Surrogate-model predictions

Crystal  Symmetry  Case  Method  Migration barrier [eV]
rhombohedral LiTaO3  R3c, no. 161  Se hopping between interstitial positions, q=0  ML-r2SCAN meta-GGA  0.81
zincblende GaP  F-43m, no. 216  Br hopping between interstitial positions, q=-1  ML-r2SCAN meta-GGA  0.92
wurtzite ZnO  P6_3mc, no. 186  Re–vacancy pair moving on the Zn sublattice, q=-2  surrogate HSE06 hybrid DFT  1.59
zincblende ZnSe  F-43m, no. 216  Br–vacancy pair moving on the Se sublattice, q=+3  surrogate r2SCAN meta-GGA  1.57
zircon-type HfSiO4  I4_1/amd, no. 141  Bi hopping between interstitial positions, q=+3  ML-predicted HSE06 hybrid DFT  1.34
4H-SiC  P6_3mc, no. 186  Nb–vacancy pair moving on the Si sublattice, q=-2  ML-r2SCAN meta-GGA  3.37
wurtzite AlN  P6_3mc, no. 186  Cl–vacancy pair moving on the N sublattice, q=+3  ML-HSE06 hybrid DFT  4.63
wurtzite GaN  P6_3mc, no. 186  Cr hopping between interstitial positions, q=+2  surrogate HSE06 hybrid DFT  1.57
hcp Ti  P6_3/mmc, no. 194  Na–vacancy pair moving on the Ti sublattice  ML-estimated r2SCAN meta-GGA  0.94
BAs  F-43m  Ca migration by the interstitial mechanism, zinc-blende, charge +2  ML-HSE06 hybrid DFT  2.31
β-Si3N4  P6_3/m, no. 176  Al hopping between interstitial positions, q=-1  estimated HSE06 hybrid DFT  0.56
anatase TiO2  I4_1/amd, no. 141  P hopping between interstitial positions, q=-1  ML-estimated r2SCAN meta-GGA  1.45
zincblende ZnTe  F-43m, no. 216  Fe–vacancy pair moving on the Zn sublattice, q=-1  estimated HSE06 hybrid DFT  1.31
θ-Al2O3  C2/m, no. 12  Hf hopping between interstitial positions, q=+1  ML-r2SCAN meta-GGA  1.47
orthorhombic YF3  Pnma, no. 62  W hopping between interstitial positions, q=+3  ML-r2SCAN meta-GGA  2.07
zincblende BN  F-43m, no. 216  Cr hopping between interstitial positions, q=+1  ML-predicted r2SCAN meta-GGA  2.15
zincblende ZnS  F-43m, no. 216  W hopping between interstitial positions, q=+2  surrogate r2SCAN meta-GGA  1.21
monoclinic HfO2  P2_1/c, no. 14  Lu–vacancy pair moving on the Hf sublattice, q=-5  ML-estimated HSE06 hybrid DFT  2.97
Si  Fd-3m  As migration by the interstitial mechanism, diamond-cubic, charge 0  ML-r2SCAN meta-GGA  0.34
ordered crystalline InGaZnO4  P2/m, no. 10  P hopping between interstitial positions, q=-1  ML-predicted r2SCAN meta-GGA  1.04
zincblende GaAs  F-43m, no. 216  Cr hopping between interstitial positions, q=+3  ML-predicted r2SCAN meta-GGA  1.34
rocksalt TaC  Fm-3m, no. 225  Ag–vacancy pair moving on the Ta sublattice  ML-r2SCAN meta-GGA  4.42
ordered zincblende Si0.5Ge0.5  F-43m, no. 216  Fe hopping between interstitial positions, q=+3  surrogate r2SCAN meta-GGA  0.88
wurtzite BeO  P6_3mc, no. 186  Pd hopping between interstitial positions, q=+2  surrogate r2SCAN meta-GGA  1.33
ordered zincblende In0.5Ga0.5As  P-4m2, no. 115  Pt hopping between interstitial positions, q=0  ML-HSE06 hybrid DFT  0.4
WC-type TaN  P-6m2, no. 187  Sn–vacancy pair moving on the Ta sublattice  ML-estimated r2SCAN meta-GGA  3.62
fluorite-type NiSi2  Fm-3m, no. 225  Ru–vacancy pair moving on the Si sublattice  ML-r2SCAN meta-GGA  2.05
orthorhombic Si2N2O  Cmc2_1, no. 36  Ge hopping between interstitial positions, q=+4  ML-estimated r2SCAN meta-GGA  1.28
Ag  Fm-3m  Cr migration by the vacancy mechanism, fcc, on Ag's site, paired with a vacancy of Ag  ML-r2SCAN meta-GGA  0.58
α-quartz GeO2  P3_121, no. 152  C hopping between interstitial positions, q=0  ML-estimated r2SCAN meta-GGA  2.12
zincblende AlAs  F-43m, no. 216  vanadium hopping between interstitial positions, q=+2  surrogate r2SCAN meta-GGA  1.66
diamond-cubic Ge  Fd-3m, no. 227  Br hopping between interstitial positions, q=-1  estimated HSE06 hybrid DFT  1.23